ML estimates for possibly hypothetical materials.

MgGaO3 (C2) (at 300 K) was studied in ML-r2SCAN+U, where its isochoric volumetric heat capacity equals 2.80 MJ/(m³ K).
Within ML-r2SCAN+rVV10, Ba2YInS5 (Cmc21) (at 300 K) is found to have an isochoric volumetric heat capacity of 1.45 MJ/(m³ K).
Ga3Cu5SnTe3S6 (Imm2) (at 300 K) was studied in ML-r2SCAN+rVV10, where its isochoric volumetric heat capacity equals 1.77 MJ/(m³ K).
Within ML-r2SCAN, Sr3BiAlO6 (P21/c) (at 300 K) is found to have an isochoric volumetric heat capacity of 2.30 MJ/(m³ K).
Within ML-r2SCAN, SrSnNpO6 (P-31c) (at 300 K) is found to have an isochoric volumetric heat capacity of 2.13 MJ/(m³ K).
Within ML-r2SCAN+rVV10, GaGeAsS (P3m1) (at 300 K) is found to have an isochoric volumetric heat capacity of 1.65 MJ/(m³ K).
Ca4Pb4Mg4W3TeO24 (P1) (at 300 K) was studied in ML-r2SCAN+rVV10, where its isochoric volumetric heat capacity equals 2.53 MJ/(m³ K).
Within ML-r2SCAN, Sr2Bi2O2S3 (C2/m) (at 300 K) is found to have an isochoric volumetric heat capacity of 1.63 MJ/(m³ K).
Within ML-r2SCAN, cadmium selenide (P63/mmc) (at 300 K) is found to have an isochoric volumetric heat capacity of 1.65 MJ/(m³ K).
Li4GdHo3P16O48 (Pc) (at 300 K) was studied in ML-r2SCAN, where its isochoric volumetric heat capacity equals 2.10 MJ/(m³ K).
Within ML-r2SCAN+U, V3(PO4)2 (C2/m) (at 300 K) is found to have an isochoric volumetric heat capacity of 2.55 MJ/(m³ K).
Within ML-r2SCAN, Sr2TiSi2O8 (P4bm) (at 300 K) is found to have an isochoric volumetric heat capacity of 2.10 MJ/(m³ K).
Zn2OSe (I-42d) (at 300 K) was studied in ML-r2SCAN, where its isochoric volumetric heat capacity equals 2.25 MJ/(m³ K).
RuSiSb3O11 (R-3c) (at 300 K) was studied in ML-r2SCAN, where its isochoric volumetric heat capacity equals 2.72 MJ/(m³ K).
Within ML-r2SCAN+rVV10, cerium bromide (R-3m) (at 300 K) is found to have an isochoric volumetric heat capacity of 1.16 MJ/(m³ K).
Ca3La3Sb3Te2S (P3m1) (at 300 K) was studied in ML-r2SCAN+rVV10, where its isochoric volumetric heat capacity equals 1.25 MJ/(m³ K).